At the ML-DFT-r2SCAN level, the Ga3Ru/a-Al2O3 interface, with 2 O/nm² at the interface (remark: a learned potential made the glass; this method failed a lab check) shows an effective work function (EWF) of 4.23 eV.